Task: estimate the ML-GW (G0W0 from r2SCAN) result for Cs2RbCeF6 (Fm-3m).
Answer: estimated band gap in the presence of spin-orbit coupling 4.5 eV

Q: What does ML-HSE06 give for tetragonal Na6SiO8Cr (I4_1/amd)?
A: The estimated band gap in the presence of spin-orbit coupling is 3.3 eV.